Surrogate-model predictions.

With ML-r2SCAN meta-GGA, we obtain for the (100) surface of Li7Cu4Ni4Ag (P21/m) a work function Φ of 3.05 eV.
Calculations on CsS (011) (Immm) on Si (100) (Fd-3m) with ML-r2SCAN+rVV10 with HSE06 band edges yield a valence band offset ΔEv (positive if lower in Si) of -0.60 eV.
With ML-r2SCAN+rVV10, we obtain for the B-terminated HfB2 (0001)–V (110) interface (remark: this method failed a lab check) a work of interfacial separation per unit area of 6.59 J/m².
With ML-r2SCAN+rVV10 with HSE06 band edges, we obtain for monolayer SnSe on Ti3C2Cl2 (remark: this method failed a lab check) an n-SBH of 1.31 eV.
With an ML model of a dielectric-dependent hybrid with spin–orbit coupling, we obtain for the β-Al0.25In0.5Ga1.25O3/β-Al0.75In0.5Ga0.75O3 heterojunction on β-Al0.75Ga1.25O3(010) (remark: this method failed a lab check) a conduction band offset ΔEc (positive if lower in β-Al0.25In0.5Ga1.25O3) of 0.27 eV.
With ML-r2SCAN+rVV10 with HSE06 band edges, we obtain for NaBr (100) (Fm-3m) on Cu3TaTe4 (110) (P-43m), lattice match 2 a valence band offset ΔEv (positive if lower in Cu3TaTe4) of -2.76 eV.
With ML-r2SCAN meta-GGA, we obtain for HfO3 (Im-3) an E_form of -2.48 eV atom⁻¹.
Calculations on a-Fe83W10Ni5Y2 (at.%) with ML-r2SCAN meta-GGA (remark: a learned potential made the glass) yield a mass density ρm of 9.12 g/cm3.
Calculations on a-Ti49Ni39Co12 (at.%) with ML-r2SCAN meta-GGA (remark: a learned potential made the glass; the modulus is about 15% above a fully relaxed glass's) yield an E of 112 GPa.
With ML-r2SCAN meta-GGA, we obtain for ZnWSiN4 (R3) an E_form of -0.62 eV atom⁻¹.
Calculations on LiSrZnAlO4 (P-1) with ML-r2SCAN meta-GGA yield a rigidity modulus of 47.5 GPa.
Calculations on melt-quenched amorphous Si12As16Te67Se5 (at.%) with an ML model of a learned potential yield a ρ_mass of 5.03 g/cm3.
With ML-r2SCAN meta-GGA, we obtain for K3PtH5 (P4/mbm) a bulk modulus B0 of 18.8 GPa.
With ML-r2SCAN, averaged at 300 K, over all directions, we obtain for BaY2SnSe6 (P-62m) an average hole effective mass of 0.96 m_0.
With an ML model of the study of adsorption in HSE06+D4 (starting from r2SCAN's structures), we obtain for the (01-18) surface of Mg2RhAl3 (R-3m) a sulfur adsorption energy E_ads at the HSE06-D4 level of -2.33 eV.
Calculations on amorphous Pt61Al39 oxide with ML-r2SCAN with HSE06's shift (remark: a learned potential made the glass; this method failed a lab check) yield an estimated E_Tauc of 3.85 eV.
With ML-HSE06 hybrid DFT, we obtain for N on O's site in SrCa(CO3)2 (Pmc21) (remark: further charges may be stable) a (0/1+) thermodynamic transition level above the valence band edge of 0.69 eV.
Calculations on FeCo4Pt (Pmmm) with ML-r2SCAN meta-GGA yield a bare plasma frequency ωpl of 6.19 eV.
With ML-r2SCAN+rVV10, we obtain for KLiPrCl5 (C2/c) a hole effective mass mp* of 5.9 m_0.
With ML-r2SCAN+rVV10, we obtain for the Zr (10-10) (P6_3/mmc)/LaMg3 (100) (Fm-3m) interface (remark: this method failed a lab check) an interface separation energy of 2.48 J/m².
With ML-r2SCAN+rVV10 with HSE06 band edges, we obtain for InF3 (10-11) (R-3c) on BaGeO3 (001) (P2_12_12_1) a valence band offset ΔEv (positive if lower in BaGeO3) of -2.47 eV.
With ML-r2SCAN meta-GGA, we obtain for RuSb on GaSb(110) an interfacial energy σ of 0.49 J/m².
With ML-r2SCAN meta-GGA, we obtain for NaEuTiO4 (Cc) an estimated band gap of 0.38 eV.
With ML-r2SCAN+rVV10, we obtain for the InGaN2 (100) (Pmc2_1) [wurtzite (11-20)]/YFeO3 (001) (Pnma) interface (remark: this method failed a lab check) an interface separation energy of 2.33 J/m².